A fitted model's guesses for materials that may not exist:

When the TaAs₂(20-1) [C2/m]/MgO(100) [Fm-3m] interface, lattice match 2 is calculated with ML-r2SCAN+rVV10 with HSE06 band edges (remark: this method failed a lab check), the Schottky barrier Φ_p is 1.89 eV.
When the Bi₃Se₄(0001) [R-3m]/RuAl₂(111) [Fddd] interface is calculated with ML-r2SCAN+rVV10 with HSE06 band edges (remark: this method failed a lab check), the Schottky barrier Φ_p is -0.27 eV.